{"compound": "KSnAsCl6", "space_group": "P312, trigonal", "method": "ML-r²SCAN+rVV10 shifted to the HSE06 gap", "refractive index at 589 nm (across c)": 2.09}
{"compound": "Pb2NdAl3O8", "space_group": "Pn-3m, cubic", "method": "ML-r2SCAN", "electron Frohlich coupling": 3.43}
{"compound": "La2Rh2Sn", "space_group": "Cmmm, orthorhombic", "method": "ML-r2SCAN", "reflectance (650 nm) [%]": 54.1}
{"compound": "P42/mnm MgF2(101)/R-3m YOF(0001) heterostructure", "method": "ML-r²SCAN+rVV10 with HSE06 band edges", "conduction offset (film less substrate) [eV]": 0.39}
{"compound": "HgZnTe2", "space_group": "I-42d, tetragonal", "method": "ML-r2SCAN", "electronic polarisability [Å³ per formula unit]": 22.6}
{"compound": "KCdAlF6", "space_group": "P-31c", "method": "ML-r²SCAN shifted to the HSE06 gap", "onset of direct absorption at 10 per μm [eV]": 8.58}
{"compound": "RbNaHgCl4", "space_group": "I4mm, tetragonal", "method": "ML-r²SCAN+rVV10 shifted to the HSE06 gap", "onset of direct absorption at 10 per μm [eV]": 4.35}
{"compound": "Im-3m Ta(100)/Cmcm CaTi2O4(001) junction", "method": "ML-r²SCAN+rVV10", "contact potential [eV]": 1.13}
{"compound": "Al14ZnCd3P12Se3S4", "space_group": "Cm, monoclinic", "method": "ML-r²SCAN+rVV10", "highest phonon frequency [cm-1]": 513}
{"compound": "Ti2FPt", "space_group": "P4/mmm, tetragonal", "method": "ML-r2SCAN", "wavelength (dip in reflectance) [nm]": 444}
{"compound": "CaSi4O9", "space_group": "P4, tetragonal", "method": "ML-r²SCAN and HSE06", "largest thickness coupling k2 [%]": 0.27}
{"compound": "K2BaSnO4", "space_group": "I-4", "method": "ML-HSE06", "density [g/cm³]": 4.00}